Machine-learning estimates for real and hypothetical materials (not first-principles results):

When N₆P₃Sc(130) [Pmc2₁, no. 26] is calculated with ML-r2SCAN, the surface energy γ is 1.62 J/m^2. We ran ML-r2SCAN+U on PdCuFe2O4 [P-6m2] (at 300 K) and found that its κL (isotopically pure) is 22.9 W/(m·K). When BaBr₃Na [Cmcm, no. 63] is calculated with ML-r2SCAN, the r2SCAN electronic dielectric constant is 3.09. We ran ML-LDA on AgInSe₄Si [I-4, no. 82] and found that its bulk modulus K is 38.8 GPa.